Estimates from a network trained on simulations

Crystal & Space group & System & Functional & Remark & Result \\
\hline
MoBi/a-ZrO$_2$ & - & - & ML-DFT (r2SCAN) & a learned potential made the glass & unrelaxed work of separation 0.25 J/m2 \\
YGa3(BO3)4 & R32 & - & ML-DFT (r2SCAN) & without LO-TO splitting & top zone-centre optical mode 1325 cm⁻¹ \\
NaPt2Se3 & P-3m1 & (10-12) surface & ML-r2SCAN+rVV10 & - & ionisation energy 5.17 eV \\
CaO2 & P21/c & - & ML-DFT (r2SCAN) & - & electronic contribution to the dielectric constant from r2SCAN 3.14 \\
Mg$_2$Ag$_4$Ge$_2$PbS$_9$ & P1 & - & ML-r2SCAN+rVV10 & - & average electron effective mass 0.62 mₑ \\
NaPd$_2$O$_3$ & P$\bar{3}$m1 & - & ML-DFT (r2SCAN) & - & shear modulus 40.4 GPa \\
KAgS & P4$_2$/mnm & - & ML-r2SCAN+rVV10 & - & average electron effective mass 0.43 mₑ \\
Ti$_7$Si & Im$\bar{3}$m & - & ML-DFT (r2SCAN) & - & shear modulus 43.0 GPa \\